We used a machine-learned model to estimate what the named method would give for every value below; these are not calculations or measurements. Some random noise has been added.

ML-estimated HSE E_bind (isolated defects minus complex) for neutral pair from neutral constituents for Ni on Ge's site next to interstitial Pt in zinc-blende SiGe (F-43m, an ordered alloy): 1.5 eV.
The binding energy (cost of moving the two defects far apart, all species neutral) obtained with ML-estimated HSE for an added aluminum atom on top of the layer next to carbon at a site normally held by W in single-layer WS2 is 5.3 eV.
With exchange and correlation described by ML-estimated r2SCAN+rVV10, the work of separation (relaxed separated slabs minus the joined interface, per unit area, with the impurity on its preferred side) for the Ir(111)/delafossite-structured PtCoO2(01-12) stack with fluorine at an areal density of 7.2 nm^-2 between the layers (remark: this method has passed no lab check, and failed one on pairs that react) is 0.3 J/m^2.
ML-estimated r²SCAN puts the segregation energy (energy change on moving the dopant from inside the semiconductor to its most stable interface site) for the phosphorus-on-Si substitution at the plane of contact between Hf and Si(110) (remark: an idealized interface) at -1.2 eV.
If you need the pair binding energy (> 0 is attractive) for neutral defects for the Te-Y pair (Te_Si–Y_Si) in Si, ML-estimated HSE gives 2.1 eV.
Note on a layer of NiAl(110) on a substrate of Co2Si-structured Ni2Si(210) with 2.4e14 phosphorus atoms per square centimetre sandwiched between them (remark: not checked against measurements): relaxed work of separation with ML-estimated r²SCAN is 2.0 J/m^2.
